compound	symmetry	system	method	solution energy E_sol (elemental solute reference) [eV]
Ga	I4/mmm	dilute Ba solute	ML-r2SCAN	1.02